All results below come from a machine-learned surrogate that estimates what the named method would give; none is a calculation or measurement. Some random noise has been added.

Our ML-predicted r2SCAN estimate of the segregation energy per atom (most stable interface position minus a position inside the semiconductor) for Sn substituting for Ge at the Ge(110) face beneath a layer of ZrGe2 (remark: an idealized interface) is about -0.6 eV.
The value we adopt for the ML-predicted r2SCAN minimum segregation energy (interface minus semiconductor interior, at the most favourable site) of substitutional As at the Si(111) face beneath a layer of AgZn (remark: an idealized interface) is about -1.06 eV.
The ML-predicted r2SCAN functional places the best-site segregation energy (interface minus semiconductor interior) for a single Zn interstitial at the plane of contact between Sb and SiGe(110) (remark: an idealized interface) at -1.73 eV.
Result for the C_i defect at the boundary between Si(001) and a film of PdGe (remark: an idealized interface), ML-predicted r2SCAN level, dopant segregation energy: about -1.5 eV.
Based on ML-predicted r2SCAN, the minimum segregation energy (interface minus semiconductor interior, at the most favourable site) for the amorphous Y2Zr2O7/Si3Ge(001) interface with an extra W atom between lattice sites (remark: an idealized interface; a learned potential made the glass) is estimated at 0.03 eV.
As for interstitial Ru at the interface that Si(001) forms with La (remark: an idealized interface), the interface segregation energy with ML-predicted r2SCAN comes out at about -1.9 eV.
Within the ML-predicted r2SCAN approximation, the interface segregation energy for interstitial Cr at the Ca5Si3/Ge(001) interface (remark: an idealized interface) takes the value about -1.84 eV.
When Al on the Si sublattice sitting between the W film and the Si(001) surface (remark: an idealized interface) is treated with ML-predicted r2SCAN, the segregation energy per atom (most stable interface position minus a position inside the semiconductor) is about -1.7 eV.
The entry for a single F interstitial at the junction of amorphous Al0.6Nd0.4O1.5 and Si(001) (remark: an idealized interface; a learned potential made the glass) records the ML-predicted r2SCAN segregation energy (negative when the best interface site is more stable than a site inside the semiconductor) as -1.7 eV.
The interface segregation energy that ML-predicted r2SCAN assigns to the YIn/Si(111) heterointerface hosting a single W interstitial (remark: an idealized interface) is -1.3 eV.
ML-predicted r2SCAN solute segregation energy (energy with the dopant at its preferred interface site less that with it in the semiconductor) for Ta2C on Si(001) with Ta at an interstitial site at the interface (remark: an idealized interface): about -2.4 eV.
In the case of interstitial W at the K/Si(111) interface (remark: an idealized interface), the dopant segregation energy from ML-predicted r2SCAN is -1.2 eV.
For a system consisting of interstitial O located at the SiGe(001)/Yb3Si5 boundary (remark: an idealized interface), the ML-predicted r2SCAN interface segregation energy (referenced to the dopant inside the semiconductor, negative if the best interface site attracts it) is -1.6 eV.
Applied to an interface between Y3Ge5 and Si(111) containing the Zn interstitial (remark: an idealized interface), ML-predicted r2SCAN gives the minimum segregation energy (interface minus semiconductor interior, at the most favourable site) as about -0.9 eV.
We report the ML-predicted r2SCAN segregation energy (final minus initial energy as the dopant leaves the semiconductor interior for the best interface site) for substitutional B on the Ge site at the Ge(001) face beneath a layer of IrO2 (rutile type) (remark: an idealized interface) as -1.71 eV.
With ML-predicted r2SCAN, the segregation energy (best interface site versus semiconductor bulk, negative values favour pile-up) for interstitial Ta located at the Si(001)/amorphous Ta0.6Si0.4O2.3 boundary (remark: an idealized interface; a learned potential made the glass) is -0.17 eV.
For an interstitial Pt atom at the interface between Yb3Si5 and SiGe(001) (remark: an idealized interface), the bulk-to-interface transfer energy (dopant energy at the best interface site minus that in the semiconductor) at the ML-predicted r2SCAN level of theory is about -4.3 eV.
We report the ML-predicted r2SCAN segregation energy (energy change on moving the dopant from inside the semiconductor to its most stable interface site) for a single Hf interstitial located at the Si(001)/Cr3Si (A15) boundary (remark: an idealized interface) as -3.50 eV.
